Predictions of a model fitted to DFT for real and hypothetical materials (not first-principles results)

Q: What does ML-r2SCAN+rVV10 give for LaZn3As3 (P63/mmc)?
A: The bulk modulus B is 71 GPa.

Q: What does ML-DFT (r2SCAN) give for Ca3Ir4Si4 (Immm)?
A: The bulk modulus B is 134 GPa.

Q: What does ML-DFT (r2SCAN) give for Zr2NbRh3 (Pmma)?
A: The bulk modulus B is 189 GPa.

Q: What does ML-r2SCAN+D4 give for LaCu5 (Pm)?
A: The bulk modulus B is 104 GPa.

Task: estimate the ML-DFT (r2SCAN) result for HfMn6Bi8S14 (R-3m).
Answer: bulk modulus B 54 GPa

Q: What does ML-r2SCAN+rVV10 give for BiHg2I2 (P21/c)?
A: The bulk modulus B is 17.6 GPa.

Q: What does ML-DFT (r2SCAN) give for Rb2MgHfO2F4 (P4/mmm)?
A: The bulk modulus B is 100 GPa.

Q: What does ML-DFT (PBEsol) give for MgY4N5 (I4/m)?
A: The bulk modulus B is 159 GPa.

Q: What does ML-DFT (r2SCAN) give for YTiNbO6 (P42nm)?
A: The bulk modulus B is 198 GPa.

Task: estimate the ML-DFT (PBEsol) result for Li2Al4O5 (P-3m1).
Answer: bulk modulus B 91 GPa

Task: estimate the ML-DFT (LDA) result for PtPaSe (P4/nmm).
Answer: bulk modulus B 153 GPa

Task: estimate the ML-DFT (r2SCAN) result for Cs2Sc4CCl6 (C2/m).
Answer: bulk modulus B 30.6 GPa

Task: estimate the ML-DFT (PBEsol) result for Tm3Au3Sb4 (Pca21).
Answer: bulk modulus B 90 GPa

Task: estimate the ML-r2SCAN+U result for Ac2ZnCoO6 (R-3).
Answer: bulk modulus B 165 GPa

Q: What does ML-r2SCAN+rVV10 give for LiZnGaGe3S3 (C2/m)?
A: The bulk modulus B is 59 GPa.

Q: What does ML-DFT (r2SCAN) give for V2CuAl (I222)?
A: The bulk modulus B is 137 GPa.